Rough figures, taken from calculations and perturbed at random

{"formula": "HfZrO4", "sg": "Pc", "case": "nearest-neighbour configuration of one H atom in an interstitial position and substitutional C on the O site, an ordered alloy", "xc": "approximate HSE06", "location of ε(+1/-1) above the valence band edge [eV]": 2.68}
{"formula": "polar orthorhombic HfO2", "case": "Sr on Hf's site next to Zr on Hf's site", "xc": "approximate HSE06", "remark": "the host may rearrange around Sr_Hf–Zr_Hf(+2); the host may rearrange around Sr_Hf–Zr_Hf(+1)", "position of the +2/+1 level above the VBM [eV]": 0.62}
{"formula": "α-Al2O3", "case": "one Cu atom in an interstitial position and one C atom in place of a host O atom on neighbouring sites", "xc": "approximate HSE06", "remark": "C_O–Cu_i(+7) may not be converged; C_O–Cu_i(+5) can rearrange into a lower defect; C_O–Cu_i(+5) may not be converged; the host may rearrange around C_O–Cu_i(+5); the host may rearrange around C_O–Cu_i(+7); a level of C_O–Cu_i may be missing", "+7/+5 thermodynamic level (from VBM) [eV]": 0.77}
{"formula": "2H-WS2", "case": "C_S-V_W pair", "xc": "approximate HSE06", "-1/-2 ionization level above the VBM [eV]": 1.26}
{"formula": "β-Ga2O3", "sg": "C2/m", "case": "N substituting for O", "xc": "approximate HSE06", "transition level above valence band (+2/+1) [eV]": 0.45}
{"formula": "h-BN", "case": "vacant N site", "xc": "approximate HSE06", "thermodynamic charge transition level (+1/0) from the valence band [eV]": 3.14}
{"formula": "m-ZrO2", "case": "complex of the N-on-O substitution and Ta substituting for Zr at nearest-neighbour separation", "xc": "approximate HSE06", "transition level for 0/-1 relative to the VBM [eV]": 4.73}
{"formula": "hafnon, HfSiO4", "case": "nearest-neighbour pair of the F_O substitutional defect and B substituting for Si", "xc": "approximate HSE06", "0/-2 level, VBM-referenced [eV]": 6.01}
{"formula": "C-type Y2O3", "case": "interstitial O", "xc": "approximate HSE06", "thermodynamic charge transition level (+1/0) from the valence band [eV]": 1.25}
{"formula": "2H-WSe2", "sg": "P63/mmc", "case": "single W vacancy as a nearest neighbour of a single Ta atom replacing W", "xc": "approximate HSE06", "energy of the 0/-1 transition above the valence band top [eV]": 0.29}
{"formula": "wurtzite AlN", "case": "V_N vacancy beside Si on the Al site", "xc": "approximate HSE06", "E(-1/-3) − E_VBM [eV]": 5.06}
{"formula": "alpha-quartz SiO2", "sg": "P3221", "case": "complex of Mg at a site normally held by Si and a single P atom replacing Si at nearest-neighbour separation", "xc": "approximate HSE06", "ε(0/-1) − E_V [eV]": 2.71}
{"formula": "bixbyite In2O3", "case": "N at a site normally held by O directly beside Al on the In sublattice", "xc": "approximate HSE06", "transition level above valence band (0/-1) [eV]": 2.24}
{"formula": "Si-I", "case": "Al on Si's site next to interstitial Si", "xc": "approximate HSE06", "remark": "Al_Si–Si_i(+2) has rearranged away from the named sites; Al_Si–Si_i(+1) has rearranged away from the named sites", "transition level above valence band (+2/+1) [eV]": 0.49}
{"formula": "orthorhombic Si2N2O", "case": "nearest-neighbor pair of oxygen at a nitrogen site and carbon replacing a nitrogen atom", "xc": "approximate HSE06", "remark": "C_N–O_N(0) has rearranged away from the named sites", "transition level above valence band (+1/0) [eV]": 1.78}
{"formula": "diamond", "case": "Si occupying one C site directly beside a single H interstitial", "xc": "approximate HSE06", "remark": "Si_C–H_i(0) is lower with its parts further apart", "transition level above valence band (+1/0) [eV]": 2.59}
{"formula": "β-Si3N4", "case": "Al_Si-Mg_Si complex", "xc": "approximate HSE06", "ε(0/-1) − E_V [eV]": 0.17}
{"formula": "zinc-blende GaAs", "sg": "F-43m", "case": "complex of arsenic replacing a gallium atom and a Ga_As substitution", "xc": "approximate HSE06", "position of the +1/0 level above the VBM [eV]": 0.39}
{"formula": "4H-SiC", "case": "B on Si's site next to interstitial H", "xc": "approximate HSE06", "energy of the 0/-1 transition above the valence band top [eV]": 3.46}
{"formula": "2H-MoS2", "case": "O on S's site next to a vacancy of Mo", "xc": "approximate HSE06", "remark": "O_S–v_Mo(-3) may not be converged; at or just beyond a band edge in HSE06", "ε(-2/-3) referenced to the valence band edge [eV]": 1.01}
{"formula": "bixbyite Sc2O3", "case": "1NN complex of one Zr atom in place of a host Sc atom with a single O vacancy", "xc": "approximate HSE06", "transition level above valence band (+3/+2) [eV]": 2.91}
{"formula": "wurtzite ZnO", "case": "Cl on the O site paired with substitutional Cu on the Zn sublattice", "xc": "approximate HSE06", "E(+1/0) − E_VBM [eV]": 1.73}
{"formula": "wurtzite GaN", "sg": "P63mc", "case": "nearest-neighbor pair of magnesium at a gallium site and cadmium replacing a gallium atom", "xc": "approximate HSE06", "thermodynamic 0/-1 level above the valence band [eV]": 0.29}
{"formula": "tetragonal SrTiO3", "case": "nearest-neighbour pair of a single Sr vacancy and a vacancy on the O sublattice", "xc": "approximate HSE06", "remark": "sensitive to the host's soft mode; the perfect host can distort, which the reference lacks; the host may rearrange around v_O–v_Sr(+2)", "+2/0 ionization level above the VBM [eV]": 0.95}
{"formula": "zinc-blende InP", "case": "first-neighbour pair formed by a single In vacancy and Sn at a site normally held by In", "xc": "approximate HSE06", "remark": "Sn_In–v_In(0) can rearrange into a lower defect; Sn_In–v_In can rearrange into a lower defect", "E(0/-1) − E_VBM [eV]": 0.75}
{"formula": "CaF2", "sg": "Fm-3m", "case": "La-on-Ca substitution and the Ca monovacancy on neighbouring sites", "xc": "approximate HSE06", "remark": "the host may rearrange around La_Ca–v_Ca(+1)", "transition level above valence band (+1/0) [eV]": 1.3}
{"formula": "cubic ZnTe", "case": "Al at a Zn site paired with a H interstitial", "xc": "approximate HSE06", "thermodynamic charge transition level (+2/0) from the valence band [eV]": 0.72}
{"formula": "zircon (ZrSiO4)", "case": "first-neighbour pair formed by a single F atom replacing O and the Si vacancy", "xc": "approximate HSE06", "remark": "F_O–v_Si can rearrange into a lower defect", "E(0/-3) − E_VBM [eV]": 3}
{"formula": "A-La2O3", "case": "nearest-neighbour pair of a single La vacancy and the Ge-on-La substitution", "xc": "approximate HSE06", "remark": "the host may rearrange around Ge_La–v_La(-4); Ge_La–v_La(-4) may not be converged; Ge_La–v_La can rearrange into a lower defect", "ε(-2/-4) above the valence band maximum [eV]": 3.38}
{"formula": "anatase TiO2", "case": "Al_Ti-N_O pair", "xc": "approximate HSE06", "remark": "Al_Ti–N_O(+6) may not be converged", "location of ε(+6/+4) above the valence band edge [eV]": 1.87}